Machine-learning estimates, not calculations

| crystal | system | theory | remark | transition level above valence band (0/-1) [eV] |
|---|---|---|---|---|
| 4H-SiC | F_C-In_Si complex | surrogate HSE06 | shallow levels aren't counted | 3.13 |